Compound  Symmetry  Theory  Remark  Predicted band gap [eV]
Ce2N2Te  P4122  ML-G0W0 with spin-orbit coupling  -  1.57
CuScSeS  R3m, no. 160  ML-HSE06  -  1.66
Ra₃O(OH)₄  P-3m1, no. 164  ML-HSE06  -  4.43
Na₆Te₂SeCl₁₈  Fd-3m, no. 227  ML-HSE06  -  3.16
Cu2ZnSiS4  P21/m  ML-G0W0 with spin-orbit coupling  -  2.45
sodium beryllium aluminum oxide NaBeAlO₃  P3m1, no. 156  ML-HSE06  -  7.02
In7Sb3S14  R32  ML-HSE06  -  1.88
calcium cobalt vanadium oxide Ca₂CoVO₆  P2₁/c, no. 14  ML-HSE06  -  2.55
cobalt copper chloride CoCu₂Cl₅  I4/mcm, no. 140  ML-HSE06  -  0.34
lead thulium sulfide PbTm₂S₄  Pnma, no. 62  ML-GW (G0W0@r2SCAN)  4f levels left out  3.39
TaCr₄Ga intermetallic  F-43m, no. 216  ML-HSE06  -  0.00
yttrium titanium fluoride YTiF₆  P-1, no. 2  ML-HSE06  -  3.15